The Ba–Ca exchange defect in BaCa3O12Ti4 [Cmmm, #65] (charge: 0) was studied in ML-r2SCAN meta-GGA, where its energy required to interchange two atoms on nearby lattice sites equals 0.17 eV.
amorphous B0.9Zn0.1O1.45 on 4H-SiC was studied in ML-r2SCAN with hybrid band edges (remark: a learned potential made the glass; this method failed a lab check), where its conduction band offset ΔEc (positive if lower in 4H-SiC) equals 2.88 eV.
Within ML-r2SCAN meta-GGA, the interface between WGe2 and ZnTe(001) is found to have an interfacial energy of 1.43 J m-2.
KTa0.5Sb0.5O3/BiInO3 on a (001) NaTa0.25Nb0.75O3 substrate was studied in an ML model of a dielectric-dependent hybrid with spin–orbit coupling (remark: this method failed a lab check), where its conduction band offset ΔEc (positive if lower in KTa0.5Sb0.5O3) equals -0.47 eV.
Within ML-r2SCAN meta-GGA, Hf2GaAg8GeTe12 [Amm2] is found to have a Drude plasma energy ħΩ_p of 1.53 eV.
Within ML-r2SCAN meta-GGA, the a-HfSiO4/Ir3V interface (remark: a learned potential made the glass) is found to have an unrelaxed work of separation of 1.27 J m-2.
BCo3MnNd [P4mm, #99] was studied in ML-r2SCAN meta-GGA, where its shear modulus of elasticity equals 67 GPa.
BaBr2Cl4Cs2Eu [P4/mbm, #127] was studied in ML-r2SCAN+rVV10, where its bulk modulus B equals 23.0 GPa.
Within ML-r2SCAN with hybrid band edges, an a-Al0.6Hf0.4O1.7/MoTe2 monolayer stack (remark: a learned potential made the glass; this method failed a lab check) is found to have a conduction band offset ΔEc (positive if lower in MoTe2) of 1.75 eV.
(SiO2)0.431(Al2O3)0.163(B2O3)0.144(CaO)0.261 glass was studied in ML-r2SCAN+rVV10 (remark: a learned potential made the glass), where its elastic modulus equals 68 GPa.
Within ML-HSE06 with spin–orbit coupling, In0.375Al0.3125Ga0.3125Sb/InAs on a (001) InAs substrate (remark: this method failed a lab check) is found to have a conduction band offset ΔEc (positive if lower in In0.375Al0.3125Ga0.3125Sb) of -1.13 eV.
Within ML-r2SCAN+D3, amorphous As36Ge18Ga21S25 (remark: a learned potential made the glass) is found to have an energy of formation of -0.25 eV per atom.